Compound, Symmetry, Theory, Surface energy σ [J m-2]
(114) In3CuPd2Ti3Mg2 surface, "I-4m2, #119", ML-DFT-r2SCAN, 1.49